Compound; Symmetry; Functional; Hole effective mass mp* [m_0]
lithium bismuth tin oxide LiBiSn2O4; Pmc21; ML-r²SCAN; 1.0